Machine-learning estimates, not calculations

Compound	Space group	System	Method	Result
monoclinic zirconia	-	interstitial chlorine atom neighboring an interstitial nickel atom	ML-predicted HSE06	association energy (positive if bound) for Cl(i)^{•} + Ni(i)^{•••} → (Cl(i)-Ni(i))^{••••} -0.2 eV
w-aluminum nitride	-	antimony substituting for aluminum neighboring zirconium substituting for aluminum	estimated HSE06	association energy (positive if bound) for neutral pair from neutral constituents 0.97 eV
m-hafnium oxide	-	tantalum substituting for hafnium neighboring tungsten substituting for hafnium	estimated HSE06	association energy (positive if bound) for Ta(Hf)′ + W(Hf)′ + e⁻ → (Ta(Hf)-W(Hf))′′′ 0.18 eV
wurtzite beryllium oxide	-	silver substituting for beryllium neighboring lithium substituting for beryllium	estimated HSE06	association energy (positive if bound) for Ag(Be)′ + Li(Be)′ → (Ag(Be)-Li(Be))′′ -0.63 eV
diamond cubic silicon	Fd-3m, cubic	tellurium on a lattice site neighboring an interstitial vanadium atom	ML-HSE06	association energy (positive if bound) for neutral pair from neutral constituents 0.98 eV
cubic aluminum arsenide	-	beryllium substituting for aluminum neighboring an interstitial nickel atom	ML-HSE06	association energy (positive if bound) for Be(Al)′ + Ni(i)^{•} → (Be(Al)-Ni(i))^{×} 0.67 eV
α-quartz silica	P3_221, trigonal	cadmium substituting for silicon neighboring a missing oxygen atom	estimated HSE06	association energy (positive if bound) for Cd(Si)′′ + v(O)^{×} → (Cd(Si)-v(O))′′ 1.24 eV
4H-silicon carbide	P6_3mc, hexagonal	scandium substituting for silicon neighboring an interstitial copper atom	ML-predicted HSE06	association energy (positive if bound) for Sc(Si)^{×} + Cu(i)^{•} → (Sc(Si)-Cu(i))^{•} 0.77 eV
wurtzite GaN	P63mc	Si on Ga's site next to W on Ga's site	ML-estimated HSE06	association energy (positive if bound) for Si(Ga)^{•} + W(Ga)^{•••} → (Si(Ga)-W(Ga))^{••••} -1.43 eV
β-gallium oxide	C2/m, monoclinic	phosphorus substituting for oxygen neighboring tin substituting for gallium	ML-estimated HSE06	association energy (positive if bound) for neutral pair from neutral constituents 2.25 eV
HfZrO4	Pc	As on Zr's site next to Ga on Hf's site, an ordered alloy	ML-estimated HSE06	association energy (positive if bound) for Fermi level in the middle of the gap 0.52 eV
MgO	Fm-3m	F on O's site next to interstitial C	ML-estimated HSE06	association energy (positive if bound) for F(O)^{•} + C(i)^{••••} → (F(O)-C(i))^{•••••} -1.81 eV
alpha-alumina	-	arsenic substituting for aluminum neighboring an interstitial copper atom	ML-estimated HSE06	association energy (positive if bound) for neutral pair from neutral constituents 2.93 eV
zinc-blende GaP	F-43m	Al on Ga's site next to B on Ga's site	ML-predicted HSE06	association energy (positive if bound) for neutral pair from neutral constituents 0 eV
beta-Si3N4	P63/m	Mg on Si's site next to Na on Si's site	surrogate HSE06	association energy (positive if bound) for Mg(Si)′′ + Na(Si)′ → (Mg(Si)-Na(Si))′′′ -0.3 eV